Estimates, from a fitted model

ML-estimated hardness [GPa]:
manganese cadmium oxide (Mn$_{0.1}$Cd$_{0.9}$O) is 4.29
niobium chromium germanide (Nb$_4$CrGe$_3$) is 8.4
Sc$_3$Mg$_{0.91}$C$_{0.9}$N$_{0.1}$ (Pm$\bar{3}$m) is 5.8
CBr is 1.27
tungsten molybdenum carbide (W$_{0.2}$Mo$_{0.8}$C) is 21.6
TlBi$_{0.06}$Sb$_{0.94}$Te$_2$ is 0.466
Ca$_6$BTe$_2$ is 2.45
nickel zinc gallium selenide (NiZn$_2$GaSe$_4$) is 2.63
PdAsRh is 2.73
Hf0.4Ti0.6C is 26.9
AsSb$_2$O$_5$ is 2.28
VPt1.98Cu0.02 is 4.02
iron carbide (FeC$_2$) is 18.1
CoScCrPtIr is 5.5
Zr2Si17 is 9.0
vanadium silicide (V$_2$Si) is 13.0
Mo2Se is 4.53
Cu-Ca-Y compound Cu$_2$CaY is 2.19
Ta-Al compound Ta$_5$Al$_8$ (R$\bar{3}$m) is 8.2
vanadium niobium oxide (VNb$_2$O$_5$) is 11.4
cobalt gallium selenide (CoGaSe) is 4.29
terbium aluminum germanide (TbAlGe) is 4.28
EuWS$_{0.8}$O$_{3.2}$ is 4.65
holmium strontium oxide (HoSrO$_3$) is 6.2
HfFe2Ti is 7.4
TaCoO4 is 12.8
Ti0.5W0.5C is 29.5
titanium arsenide (TiAs$_2$) is 6.6
titanium zirconium germanide (Ti$_{0.08}$Zr$_{0.92}$Ge$_2$) is 6.3
Pb$_{0.95}$Cr$_{0.1}$Nb$_{1.9}$Ti$_{0.05}$Ta$_{0.01}$O$_6$ is 4.49
lutetium titanium carbide (LuTi$_2$C$_2$) is 9.8
Li6Ge2O7 is 4.67